These calculated values have been blurred a little, so none is exact.

For a system consisting of F on O's site next to Sn on Hf's site in monoclinic HfO2 (P21/c), the approximate DFT-HSE06 metastable charge-state transition level (0/-1) under the CBM is about 1.92 eV.
With the approximate DFT-r2SCAN functional, the segregation energy from bulk GaAs for Sc in place of Ga or In at the interface of In0.5Ga0.5P on GaAs(001) (0.78×10¹⁴ per cm²) works out to about -0.39 eV.
The barrier height for holes going from AlAs₀.₁₂₅Sb₀.₈₇₅ to In₀.₈₁₂₅Ga₀.₁₈₇₅As that approximate HSE06 + SOC assigns to the junction between AlAs₁₋ₓSbₓ (x = 0.875) and InₓGa₁₋ₓAs (x = 0.8125) (substrate: InP(001)) is 0.26 eV.
We report the approximate DFT-r2SCAN charge-state transition level (+1/0) referenced to the VBM for Mo on W's site next to N on Se's site in 2H-WSe2 (P63/mmc) (remark: at or just beyond a band edge in HSE06) as 0.5 eV.
Here the binding energy of the complex (positive if bound) for neutral defects for the In(Si)-Liᵢ associate in diamond cubic elemental silicon is given by approximate DFT-HSE06 as 1.20 eV.
Using approximate DFT-HSE06, we find that the substitutional impurity energy on the arsenic site in the bulk region of In₀.₅Al₀.₅As, referenced to the principal interface site for interfacial As-site Bi in the In₀.₅Al₀.₅As/In₀.₅Ga₀.₅As(001) heterostructure (2D concentration of 1.44×10¹⁴ atoms per cm²) is 0.14 eV.
Method: approximate PBE0; property: charge-state transition level (0/-1) under the CBM; structure: the Ga(Al)-Sc(Al) associate in wurtzite aluminium nitride (remark: at or just beyond a band edge in HSE06); value: about 0.58 eV.
Entry for K migration by the interstitial mechanism in SiC (P63mc, 4H, charge +1) (remark: r2SCAN's barrier changed by -0.42 eV from the smaller supercell to the larger, so it may not be converged in the cell's size; At the highest saddle the closed shell isn't the lowest electronic state): approximate DFT-r2SCAN upper bound on the 3D migration barrier = 3.33 eV.
Based on approximate r²SCAN (Ansatz, on a learned potential's structure, mesh ang: 32), the segregation energy normalised per defect for the Cl-doped Ir Σ5(210) grain boundary (substitution at the loose site) is estimated at about -2.23 eV.
The charge-state transition level (0/-1) under the CBM obtained with approximate DFT-HSE06 for Mg on Hf's site next to N on O's site in HfO2 (Pca21) (remark: the host may rearrange around Mg_Hf–N_O(0); Mg_Hf–N_O(-1) has rearranged away from the named sites; the host may rearrange around Mg_Hf–N_O(-1)) is about 3.6 eV.
If approximate DFT-r2SCAN is used for vanadium interstitial migration in ordered zinc blende In₀.₅Ga₀.₅As (P-4m2, charge state +2, unpaired electrons: 3), the resulting upper bound on the 3D migration barrier is 0.75 eV.
Within the approximate DFT-r2SCAN approximation, the metastable charge-state transition level (+2/+1) referenced to the VBM for O on N's site next to O on N's site in β-Si3N4 (P63/m) takes the value about 3.08 eV.
With approximate r²SCAN with HSE06 band edges, the hole injection barrier for NbGe2 on InGaAs2(110) (remark: this method failed a lab check: a barrier's change between two contacts on one III–V crystal; this method failed a lab check: a barrier's change between two nitrides or other such compounds on Si or Ge) is 0.21 eV.
Approximate r²SCAN+rVV10 with HSE06 band edges barrier height for electrons going from PtTeSe to MoSeTe for MoSeTe/PtTeSe bilayer: about 0.98 eV.
The approximate DFT-HSE06 number for the migration barrier in the (0 0 1) plane of Pt interstitial migration in wurtzite aluminium nitride (P6₃mc, charge state 0) is 1.08 eV.
When a rhombohedral GeTe(11-20)/trigonal Sm₂O₂S(0001) heterostructure (remark: 4f levels left out) is treated with approximate r²SCAN+rVV10 with HSE06 band edges, the barrier height for holes going from GeTe to Sm₂O₂S is about 2.25 eV.
